Surrogate-model predictions

Formula; Case; Method; Remark; Transition level for +3/+1 relative to the VBM [eV]
baddeleyite-type HfO2; Te_O-Li_i pair; ML-HSE06; shallow levels aren't counted; 1.84